Surrogate-model predictions

ML-predicted HSE06 gives the nearest-neighbour pair of the Li_i defect and Si on the O sublattice in monoclinic HfO2 a binding energy of the +3 complex of 0.05 eV.